1. Ga3V (space group Cmmm): ML-r2SCAN highest plasma frequency 2.72 eV
2. CrNiRh (space group Imm2): ML-r2SCAN highest plasma frequency 4.08 eV
3. Pd2AgSn4 (space group R-3m): ML-r2SCAN highest plasma frequency 6.69 eV
4. BaSrGeBiP (space group P2_1/m): ML-r2SCAN+rVV10 highest plasma frequency 1.25 eV
5. SrCu (space group P-4m2): ML-r2SCAN highest plasma frequency 4.17 eV
6. MgIrGa (space group P-62c): ML-r2SCAN highest plasma frequency 4.90 eV
7. La2Pd4AgNi3 (space group P-4m2): ML-r2SCAN highest plasma frequency 3.10 eV
8. Sc3Rh2C2Sb3 (space group I4/mmm): ML-r2SCAN highest plasma frequency 4.30 eV